Predictions of a model fitted to DFT for possibly hypothetical materials (not first-principles results).

With ML-r²SCAN, we obtain for InP₃/ZnTe(110) an interfacial energy per unit area (γ_int) of 0.81 J/m^2.

Calculations on MoN/4H-SiC(0001̄) with ML-r²SCAN yield an interfacial energy per unit area (γ_int) of -2.77 J/m^2.

Calculations on LaZn₄/Si(001), with segregated In with ML-r²SCAN yield an interfacial energy per unit area (γ_int) of 0.56 J/m^2.

With ML-r²SCAN, we obtain for ZrC/ZnTe(001) an interfacial energy per unit area (γ_int) of 0.48 J/m^2.

Calculations on WIr₃/BeTe(110) with ML-r²SCAN yield an interfacial energy per unit area (γ_int) of 1.74 J/m^2.

Calculations on Cr₃Si/GaSb(001) with ML-r²SCAN yield an interfacial energy per unit area (γ_int) of 2.03 J/m^2.

Calculations on ErAu/Ge(111) with ML-r²SCAN yield an interfacial energy per unit area (γ_int) of 0.09 J/m^2.

Calculations on La2Ni3 on InP(001) with ML-r²SCAN yield an interfacial energy per unit area (γ_int) of -2.14 J/m^2.